Machine-learning estimates, not calculations

With estimated r2SCAN, we obtain for substitutional N on the Si sublattice diffusing with a Si vacancy in charge state +2 in 4H-SiC a rate-limiting migration barrier of 6.66 eV.

With estimated r2SCAN, we obtain for mobile interstitial P, q = +3 in Ge (Fd-3m) (diamond-cubic) a migration barrier of 1.16 eV.

Calculations on the +3 state of Ga_i in ZrO2 (P42/nmc) (tetragonal) with estimated r2SCAN yield a long-range migration barrier of 1.92 eV.